Hf6 Pt16 Zn7 [Fm-3m, #225], v_Hf⁰, Hf-rich chemical potentials | ML-DFT-r2SCAN | defect formation energy 3.45 eV
glassy Se0.58As0.22Ga0.2 | an ML model of a learned potential | mass density ρm 4.47 g/cc